Machine-learning estimates, not calculations

Task: estimate the ML-estimated HSE06 result for a nearest-neighbor pair of a Cu interstitial and C replacing an Al atom in sapphire (Al2O3).
Answer: binding energy for C_Al(0) + Cu_i(+1) → C_Al–Cu_i(+1) 1.94 eV